Surrogate-model predictions

{"compound": "zircon-type hafnium orthosilicate", "space_group": "No. 141", "system": "interstitial Mn (Mn(i)) diffusion, net charge 0", "method": "estimated HSE", "migration barrier [eV]": 0.59}
{"compound": "InGaZnO4 (indium gallium zinc oxide)", "space_group": "No. 10", "system": "Sn–Ti defect pair (Sn(Ga)–Ti(Zn)), ordered alloy phase", "method": "ML-HSE", "binding energy (positive = bound) for Fermi energy at mid-gap [eV]": -0.6}
{"compound": "MgO (magnesia)", "system": "B–Na defect pair (B(Mg)–Na(i))", "method": "ML-predicted HSE", "remark": "shallow levels aren't counted", "trap level E_t − E_v (2−/1−) [eV]": 6.53}
{"compound": "monoclinic hafnium dioxide", "space_group": "No. 14", "system": "Cu–F defect pair (Cu(i)–F(i))", "method": "ML-HSE", "binding energy (positive = bound) for (Cu(i)-F(i))• from Cu(i)•• + F(i)′ [eV]": 0.86}
{"compound": "β-trisilicon tetranitride", "system": "Sr–Sr defect pair (Sr(Si)–Sr(Si))", "method": "ML-estimated HSE", "binding energy (positive = bound) for neutral defects [eV]": 2.22}
{"compound": "CdTe (cadmium(II) telluride)", "system": "interstitial Cr (Cr(i)) diffusion, net charge 0", "method": "ML-r²SCAN", "migration barrier [eV]": 0.45}
{"compound": "monoclinic zirconium oxide", "space_group": "No. 14", "system": "Te–vacancy defect pair (Te(O)–V(O))", "method": "ML-estimated HSE", "remark": "shallow levels aren't counted", "trap level E_t − E_v (6+/8+) [eV]": 0.28}
{"compound": "AlAs (aluminium arsenide)", "system": "B–H defect pair (B(Al)–H(i))", "method": "ML-HSE", "binding energy (positive = bound) for neutral defects [eV]": 0.76}
{"compound": "GaAs (gallium(III) arsenide)", "system": "P–Cr defect pair (P(As)–Cr(i))", "method": "estimated HSE", "remark": "shallow levels aren't counted", "trap level E_t − E_v (0/1+) [eV]": 0.95}
{"compound": "low quartz (silicon dioxide)", "system": "Cd–Na defect pair (Cd(Si)–Na(Si))", "method": "ML-HSE", "binding energy (positive = bound) for (Cd(Si)-Na(Si))′′′′′ from Cd(Si)′′ + Na(Si)′′′ [eV]": -2.57}
{"compound": "HfZrO4 (hafnium zirconate)", "space_group": "No. 7", "system": "Ga–K defect pair (Ga(Zr)–K(i)), ordered alloy phase", "method": "surrogate HSE", "binding energy (positive = bound) for Fermi energy at the conduction band edge [eV]": 0.64}
{"compound": "GaN (gallium(III) nitride)", "system": "Se–Sn defect pair (Se(N)–Sn(Ga))", "method": "ML-HSE", "remark": "shallow levels aren't counted", "trap level E_t − E_v (1+/2+) [eV]": 3.14}
{"compound": "zinc-blende SiGe", "system": "P at the Si position complexed with an interstitial vanadium atom, ordered alloy phase", "method": "surrogate HSE", "remark": "shallow levels aren't counted", "trap level E_t − E_v (1+/2+) [eV]": 0.47}
{"compound": "rutile stannic oxide", "space_group": "No. 136", "system": "Si–Ta defect pair (Si(Sn)–Ta(Sn))", "method": "ML-HSE", "remark": "shallow levels aren't counted", "trap level E_t − E_v (1+/2+) [eV]": 0.21}
{"compound": "zircon-type ZrSiO4", "space_group": "No. 141", "system": "interstitial Br (Br(i)) diffusion, singly negative", "method": "ML-predicted HSE", "migration barrier [eV]": 0.14}
{"compound": "Al2O3", "space_group": "C2/m", "system": "Zr migration by the interstitial mechanism, θ-phase, charge 0", "method": "surrogate r²SCAN", "migration barrier [eV]": 1}
{"compound": "bixbyite indium sesquioxide", "space_group": "No. 206", "system": "Ca–Si defect pair (Ca(In)–Si(In))", "method": "ML-HSE", "binding energy (positive = bound) for Fermi energy at mid-gap [eV]": 0.67}
{"compound": "wurtzite beryllia", "space_group": "No. 186", "system": "P–H defect pair (P(Be)–H(i))", "method": "surrogate HSE", "binding energy (positive = bound) for Fermi energy at the valence band edge [eV]": -2.38}
{"compound": "2H-WS2", "space_group": "P63/mmc", "system": "Al on W's site next to Ta on W's site", "method": "ML-HSE", "binding energy (positive = bound) for neutral defects [eV]": -0.21}
{"compound": "4H-carborundum", "space_group": "No. 186", "system": "Be–I defect pair (Be(Si)–I(Si))", "method": "ML-predicted HSE", "binding energy (positive = bound) for neutral defects [eV]": 4.35}
{"compound": "argutite (germanium oxide)", "system": "Be–Ga defect pair (Be(Ge)–Ga(Ge))", "method": "ML-estimated HSE", "binding energy (positive = bound) for Fermi energy at mid-gap [eV]": -0.71}
{"compound": "beta-gallia", "space_group": "No. 12", "system": "Hf–Hf defect pair (Hf(Ga)–Hf(Ga))", "method": "surrogate HSE", "binding energy (positive = bound) for (Hf(Ga)-Hf(Ga))•• from Hf(Ga)• + Hf(Ga)• [eV]": -0.32}
{"compound": "tetragonal SrTiO3", "space_group": "I4/mcm", "system": "Mo on Sr's site next to Sc on Ti's site", "method": "estimated HSE", "remark": "shallow levels aren't counted", "trap level E_t − E_v (1−/0) [eV]": 3.24}
{"compound": "rhombohedral lanthanum aluminum oxide", "system": "Hf–In defect pair (Hf(Al)–In(Al))", "method": "ML-estimated HSE", "remark": "shallow levels aren't counted", "trap level E_t − E_v (1+/2+) [eV]": 0.07}
{"compound": "AlN (aluminium nitride)", "system": "Cl–vacancy defect pair (Cl(N)–V(Al))", "method": "ML-estimated HSE", "remark": "shallow levels aren't counted", "trap depth E_c − E_t (1−/0) [eV]": 2.99}
{"compound": "C-type scandium(III) oxide", "system": "Si–Li defect pair (Si(Sc)–Li(i))", "method": "surrogate HSE", "remark": "shallow levels aren't counted", "trap level E_t − E_v (0/2+) [eV]": 4.6}
{"compound": "diamond cubic Si", "space_group": "Fd-3m", "system": "Pd on Si's site next to interstitial Li", "method": "ML-estimated HSE", "remark": "shallow levels aren't counted", "trap level E_t − E_v (1−/0) [eV]": 0.92}
{"compound": "zinc-blende ZnS", "space_group": "No. 216", "system": "interstitial Ti (Ti(i)) diffusion, net charge +4", "method": "ML-estimated r²SCAN", "migration barrier [eV]": 1.95}
{"compound": "2H-WSe2", "space_group": "P63/mmc", "system": "Be on W's site next to interstitial Be", "method": "surrogate HSE", "remark": "shallow levels aren't counted", "trap level E_t − E_v (2−/0) [eV]": 0.69}
{"compound": "Ge (germanium)", "system": "Sb–Na defect pair (Sb(Ge)–Na(i))", "method": "ML-HSE", "binding energy (positive = bound) for (Sb(Ge)-Na(i))× from Sb(Ge)• + Na(i)• + 2 e⁻ [eV]": -0.03}
{"compound": "zinc-blende boron nitride", "space_group": "No. 216", "system": "V(N)-mediated Se(N) diffusion, doubly positive", "method": "ML-r²SCAN", "migration barrier [eV]": 7.18}
{"compound": "anatase titania", "space_group": "No. 141", "system": "interstitial P (P(i)) diffusion, singly positive", "method": "surrogate r²SCAN", "migration barrier [eV]": 1.37}